Surrogate-model predictions

With ML-predicted HSE06, we obtain for a B_Ga substitution paired with an extra, interstitial oxygen atom in β-Ga2O3 a reaction energy gain for B_Ga(+1) + O_i(+1) → B_Ga–O_i(+2) of 0.94 eV.
With surrogate HSE06, we obtain for Sr on Hf's site next to interstitial Co in HfZrO4 in Pc (an ordered alloy) a fixed-charge binding energy for Sr_Hf(-2) + Co_i(+3) → Sr_Hf–Co_i(+1) of 1.46 eV.